Values estimated by a neural network for materials that may not exist.

ML-r²SCAN run on TmFeTi6 (space group P4/mmm, No. 123), (1 1 1) surface plane finished: γ_surf = 1.75 J m-2